# ML estimates for known or invented materials (not first-principles results)

- MgPtAl2O6 in P213, at 300 K: ML-r2SCAN meta-GGA isotopically pure lattice thermal conductivity 19.3 W/(m K)
- KBaNbO4 in Pnma: ML-r2SCAN+U mean electron effective mass 0.69 m_e
- MgSiO3 in C2/c, In on Mg's site, in the growth that favours it most: ML-r2SCAN with HSE06 band edges (remark: further charges may be stable) formation energy with Fermi level in mid gap 0.28 eV
- Al0.875Ga0.125As0.5Sb0.5/In0.4375Al0.5625As heterostructure, strained to InP (110): ML-HSE06+SOC (remark: this method failed a lab check) electron barrier from the first layer into the second -0.35 eV
- CaRh2Ge3 in C2/m: ML-r2SCAN meta-GGA plasma frequency 3.20 eV
- amorphous Hf79N15W6 oxide: ML-r2SCAN+rVV10 (remark: a learned potential made the glass) formation energy -3.37 eV/atom
- C40 NbGe2(10-10) on top of rhombohedral Sb2Te3(0001): ML-r2SCAN+rVV10 with HSE06 band edges (remark: this method failed a lab check) electron barrier -0.16 eV
- orthorhombic Lu3O2F5 in Pnma: ML-r2SCAN+rVV10 shear modulus 61 GPa
- tetragonal Ti3NiRu2 intermetallic in P4/mmm: ML-r2SCAN meta-GGA shear modulus 91 GPa
- tetragonal Hf3NbZn4 intermetallic in P4/mmm: ML-r2SCAN meta-GGA predicted band gap 0.00 eV
- amorphous SiBaLaOxNy (Si:Ba:La = 83:12:5, O:N = 84:16): ML-r2SCAN+rVV10 (remark: a learned potential made the glass) density 3.13 g/cm³
- WSBr in F-43m, at 300 K: ML-r2SCAN meta-GGA isotopically pure lattice thermal conductivity 5.3 W/(m K)
- LaAlF6 in R-3, neutral Al vacancy, Al-rich: ML-r2SCAN meta-GGA formation energy 16.27 eV
- β-In1.5Ga0.5O3/β-Al0.75Ga1.25O3 on β-In0.5Ga1.5O3(010): an ML model of a dielectric-dependent hybrid+SOC (remark: this method failed a lab check) electron barrier from the first layer into the second 1.63 eV
- triclinic Ta3Ni4Te7RuW2 in P1: ML-r2SCAN+rVV10 bulk modulus 59 GPa
- monoclinic Sc5NbN4 (scandium niobium nitride) in C2/m: ML-DFT (PBEsol) shear modulus 103 GPa
- BaSrB4S8 in Pccn: ML-HSE06 hybrid DFT electronic permittivity 4.44
- h-BN monolayer contacted by 1T-TaS2: ML-r2SCAN+rVV10 unrelaxed work of separation 0.28 J/m²
- CoScO2 in R-3m: ML-r2SCAN meta-GGA (remark: without LO-TO splitting) highest zone-center phonon frequency 611 cm-1
- amorphous Ba0.63Ca0.37O: ML-r2SCAN meta-GGA (remark: a learned potential made the glass) static dielectric constant 16.7
- cubic Cu3ZnCr4O12 (copper zinc chromium oxide) in Im-3: ML-HSE06 hybrid DFT predicted band gap 0.00 eV
- trigonal RbLi2Sb (rubidium lithium antimonide) in P-3m1: ML-r2SCAN+rVV10 shear modulus 11.8 GPa
- trigonal FeIn36Te18Se17 in P3m1: ML-r2SCAN+rVV10 shear modulus 14.1 GPa
- LaSi2 contact on diamond(001): ML-r2SCAN meta-GGA interface energy 3.61 J/m²
- monoclinic Fe5Sb8S2 in P2/c: ML-HSE06 hybrid DFT predicted band gap 0.00 eV
- a-Al0.9Ta0.1O1.6/Si3Ge: ML-r2SCAN with hybrid band edges (remark: a learned potential made the glass; this method failed a lab check) electron barrier 1.87 eV
- C16H18CdN12O2S2 in P-1: ML-r2SCAN and r2SCAN+rVV10 static dielectric constant 4.33
- Y2Fe9Ni3Ge8 in C2/m: ML-r2SCAN, quasi-harmonic to first order mean linear thermal expansion at 300 K by r2SCAN 12.5 10⁻⁶/K
- rhombohedral NdNbO4 (neodymium niobium oxide) in R-3m, (01-12) slab: ML-r2SCAN meta-GGA (remark: 4f levels left out) ionization energy 7.04 eV
- tetragonal ZrScMnB7 (zirconium scandium manganese boride) in P-42m: ML-r2SCAN meta-GGA formation energy -0.71 eV/atom
- amorphous As8Hf5Ta87: ML-r2SCAN+rVV10 (remark: a learned potential made the glass) formation energy 0.05 eV/atom
- orthorhombic CrV2O4 (chromium vanadium oxide) in Imma: ML-r2SCAN+U and HSE06 static dielectric constant 11.6